Learned estimates of DFT results for possibly hypothetical materials.

With ML-r2SCAN, we obtain for As5O24V6 (space group P1, No. 1) a mean electron mass of 9.6 electron masses.
Calculations on Nb2O11Sr6 (space group P1, No. 1) with ML-r²SCAN, without spin-orbit coupling, over all directions yield a mean electron mass of 2.11 electron masses.